- GeSnSe4 (C2/c): ML-HSE06 predicted energy gap 1.68 eV
- YCu2AlGe (I4mm, No. 107), (001)-oriented surface: ML-r2SCAN surface energy γ 1.62 J/m2